A fitted model's guesses:

Calculations on ZnIn2O4 (Fd-3m) with ML-r2SCAN, averaged at 300 K, over all directions yield a mean hole effective mass mh* of 3.0 m_0.